A fitted model's guesses (not calculations).

Ca2TiPt7Si3 (space group I-4m2) | ML-r2SCAN meta-GGA | volume per atom: 17.1 Å^3/atom
SrSe$_2$O$_7$ (space group P$\bar{1}$) | ML-r2SCAN meta-GGA | band strength A of the most intense IR absorption: 693 km/mol
NaYb(BH4)4 (space group C2/c) | ML-r²SCAN shifted to the HSE06 gap | absorption coefficient at 589 nm from direct transitions: 0.0 per μm
Si$_{20}$H$_{22}$CuN$_4$Se$_8$ (space group P$\bar{1}$) | ML-r²SCAN+rVV10 | predicted minimum direct band gap: 1.10 eV